README: all listed values are machine-learned estimates of what the stated method would give and should not be cited as calculations or measurements. Some random noise has been added.

According to ML-predicted HSE06, the neutral binding energy (referenced to the two isolated neutral defects, positive if pairing is favoured) for a single Pd interstitial immediately neighbouring Sc at an interstitial site in AlN equals 2.3 eV.
What does ML-predicted HSE06 give for the defect-pair binding energy of the nearest-neighbour pair of interstitial B and Pd on the Ti sublattice in SrTiO3 (I4/mcm) (remark: all defects neutral)? 4.4 eV.
Estimated defect binding energy (pair and separate parts all uncharged, positive means bound) for a pair of adjacent defects in bixbyite Sc2O3 comprising N occupying one O site and B substituting for Sc (ML-predicted HSE06): 0.42 eV.
If ML-predicted HSE06 is used for the Na_Ti substitutional defect paired with As substituting for O at nearest-neighbour distance in anatase TiO2, the resulting pair stabilization energy (energy saved by combining two neutral defects into a neutral complex) is about 3.32 eV.
For the neutral-pair binding energy of the 1NN complex of the Ru interstitial with the S_As substitutional defect in zinc-blende GaAs, ML-predicted HSE06 yields 0.1 eV.
The entry for Si on the O sublattice and Ta at an interstitial site side by side in rutile TiO2 (remark: all defects neutral) records the ML-predicted HSE06 defect-defect binding energy as -0.3 eV.
The binding energy (drop in energy from two distant neutral defects to one neutral pair) for a defect pair in C with Be occupying one C site next to the Ti_i defect, according to ML-predicted HSE06, is about 8.26 eV.
We consider tetragonal SrTiO3 containing substitutional Ca on the Ti site and Sb on the O sublattice as nearest neighbours, for which the ML-predicted HSE06 complex binding energy (sum of the two neutral formation energies minus that of the neutral pair) is about 1.72 eV.
The neutral-pair binding energy (positive when the pair is more stable than its separate neutral parts) for the nearest-neighbour pair of Ca occupying one Hf site and Cr occupying one Hf site in monoclinic HfO2, according to ML-predicted HSE06, is 1.5 eV.
